ML-r2SCAN gives CaMg₉Ni₃ in C2/m a free-carrier plasma frequency of 4.38 eV.